A fitted model's guesses for possibly hypothetical materials (not simulated directly)

| crystal | space group | functional | intraband plasma frequency [eV] |
|---|---|---|---|
| SrTeAuZn | R3m | ML-r2SCAN | 3.7 |
| FeSr4Zr5 | P4/mmm | ML-r2SCAN | 2.5 |
| Co2PuSi2 | Pccn | ML-r2SCAN | 2.0 |
| NiFe3Ta3 | C2/m | ML-r²SCAN+rVV10 | 2.5 |
| Gd6Ge2As3Se | I4/mmm | ML-r2SCAN | 2.7 |
| GaIn3Au4Ba2 | I4/mcm | ML-r2SCAN | 4.2 |
| Ca5Mg2Ag3B2Ir4 | P4/mmm | ML-r2SCAN | 3.6 |
| TiNiPdIn | F-43m | ML-r2SCAN | 3.8 |